Approximate values: calculated results with some random noise added.

Approximate HSE06 | the In0.5Al0.5P/In0.5Ga0.5P(001) heterojunction with an interfacial Cl interstitial (impurity sheet density 1.55×10¹⁴ cm⁻²) | energy relative to the main interface site (as an interstitial, in the interface) | about 0.09 eV
With approximate r2SCAN, the energy relative to the main interface site (in place of Ge, in the interior of Si0.25Ge0.75) for Ga in place of Ge or Si at the interface of Ge on Si0.25Ge0.75(001) (1.59×10¹⁴ per cm²) (remark: the alloy is an ordered stand-in) is 0.10 eV.
The value we adopt for the approximate r2SCAN energy relative to the main interface site (in place of As, in the first atomic layer of In0.25Ga0.75As) of Sb in place of As at the interface of In0.25Ga0.75As on GaAs(001) (1.56×10¹⁴ per cm²) is 0.04 eV.
The value we adopt for the approximate HSE06 energy relative to the main interface site (as an interstitial, in the interior of In0.5Al0.5As) of the In0.5Al0.5As/InP(001) heterojunction with an interfacial F interstitial (impurity sheet density 1.43×10¹⁴ cm⁻²) is 0.0 eV.
The approximate r2SCAN energy relative to the main interface site (in place of Ge, in the second atomic layer of Si0.5Ge0.5) for Mg incorporated on Ge or Si sites at the boundary between the Si0.5Ge0.5 layer and the underlying Si(111) (impurity sheet density 1.95×10¹⁴ cm⁻²) (remark: the alloy is an ordered stand-in) is about 0.0 eV.
